{"formula": "amorphous Zr44W56", "xc": "ML-r2SCAN", "remark": "a learned potential made the glass", "formation energy [eV/atom]": 0.28}
{"formula": "ScMoN2", "sg": "P-1", "case": "N on Sc's site", "xc": "ML-r2SCAN with HSE06 band edges", "remark": "further charges may be stable", "transition level above valence band (+1/0) [eV]": 0.37}
{"formula": "(111) Gd1 I6 K3 surface", "sg": "P2_1/c", "case": "from the bulk band edges", "xc": "ML-r2SCAN+rVV10", "ionization energy [eV]": 6.22}
{"formula": "amorphous gallium-antimony-sulfur (5 at.% Ga, 11 at.% Sb and 84 at.% S)", "xc": "ML-r2SCAN+D3", "remark": "a learned potential made the glass", "estimated gap without tail states [eV]": 1.66}
{"formula": "a-In-Zn-Al-Sn-O (cation ratio In:Zn:Al:Sn = 65:16:13:6)", "xc": "ML-r2SCAN", "remark": "a learned potential made the glass", "static dielectric constant": 14.9}
{"formula": "O5 Sr2 Y2", "sg": "Cmcm", "xc": "ML-r2SCAN+U", "remark": "without LO-TO splitting", "top optical phonon [cm-1]": 587}
{"formula": "ordered K0.25Na0.75GaTe2", "sg": "Cc", "xc": "ML-r2SCAN", "electronic permittivity by r2SCAN": 6.23}
{"formula": "N3SeS4Cl5", "sg": "P21/c", "xc": "ML-r2SCAN+rVV10", "hole mass [m_e]": 6.6}
{"formula": "film of crystalline Ti3MoC4 on Al2O3", "xc": "ML-r2SCAN", "remark": "a learned potential made the glass", "unrelaxed work of separation [J/m²]": 0.97}
{"formula": "Ca2La4Zn48Ru3", "sg": "Pm", "xc": "ML-r2SCAN", "estimated band gap [eV]": 0.00}
{"formula": "Cu1 Na1 S3 Zr1", "sg": "Cmcm", "case": "Nb-on-Na substitution (NbNa)", "xc": "an ML model of the study of a defect (r2SCAN+rVV10, against HSE06's band edges)", "remark": "further charges may be stable", "defect's formation energy in mid-gap, under the growth that favours it [eV]": 1.27}
{"formula": "amorphous Mg65Ga29Ti6 oxide", "xc": "ML-r2SCAN", "remark": "a learned potential made the glass", "formation energy [eV/atom]": -2.64}
{"formula": "Ta(110) on an α-MoB-structured MoB(112) substrate", "xc": "ML-r2SCAN+rVV10", "remark": "this method failed a lab check", "work of separation [J/m²]": 5.12}
{"formula": "B5 O9 Y1", "sg": "P2_1/c", "xc": "ML-r2SCAN", "remark": "without LO-TO splitting", "top optical phonon [cm-1]": 1551}
{"formula": "Cd4TeS3", "sg": "Pmn21", "case": "(010) surface", "xc": "ML-r2SCAN+rVV10", "surface energy [J/m2]": 0.44}
{"formula": "Sm contact on CdZnTe2(110)", "xc": "ML-r2SCAN", "interface energy [J/m²]": -2.28}
{"formula": "Os(0001) on Zr-ended SrZrO3(010) (orthorhombic perovskite structure)", "xc": "ML-r2SCAN+rVV10 with HSE06 band edges", "electron barrier [eV]": 2.26}
{"formula": "As1 Cu2", "sg": "P4/nmm", "xc": "ML-r2SCAN", "remark": "without LO-TO splitting", "top optical phonon [cm-1]": 229}
{"formula": "ZrSiS/1L-WS2 junction", "xc": "ML-r2SCAN+rVV10 with HSE06 band edges", "remark": "this method failed a lab check", "electron barrier [eV]": 1.09}
{"formula": "body-centered cubic Mo", "case": "dilute Zn dopant", "xc": "ML-r2SCAN", "heat of solution from its element [eV]": 0.47}
{"formula": "RbAgCeF6", "sg": "P-421m", "xc": "ML-r2SCAN", "mean electron mass [m_e]": 48}
{"formula": "O9 Se3 Sn1", "sg": "Cc", "xc": "ML-r2SCAN+U", "mean electron mass [m_e]": 1.65}
{"formula": "(11-1) Al1 Cs6 Sb3 surface", "sg": "P2_1/m", "case": "from the bulk band edges", "xc": "ML-HSE06", "ionization energy [eV]": 2.25}
{"formula": "(130) Al1 N1 Ti3 surface", "sg": "Cmcm", "xc": "ML-RPBE", "adsorption energy of H by RPBE [eV]": -0.99}